Estimated by a model fitted to DFT

When a film of Nb5Ge3 (110) on pentatantalum trisilicide (110) is calculated with surrogate r²SCAN+rVV10, the ideal work of separation is 5.84 J/m².

When P63/mmc Mo2GaC(10-10) on Cmc21 Ag2GeS3(010) is calculated with surrogate r²SCAN+rVV10 (remark: this method failed a lab check: work of separation), the ideal work of separation is 1.11 J/m².

We ran surrogate r²SCAN+rVV10 on palladium (001) on a niobium pentoxide (111) substrate (remark: this method failed a lab check: a work of adhesion's change between two substrates) and found that its ideal work of separation is 1.13 J/m².

We ran surrogate r²SCAN+rVV10 on lead (001) on a Sr-terminated strontium zirconate (101) substrate (remark: this method failed a lab check: a work of adhesion's change between two substrates) and found that its ideal work of separation is 0.6 J/m².